Estimated by a model fitted to DFT

When a complex of substitutional Ag on the Hf site and an interstitial N atom at nearest-neighbour separation in m-HfO2 is calculated with ML-estimated HSE06, the complex binding energy for total charge +1 is 2.02 eV.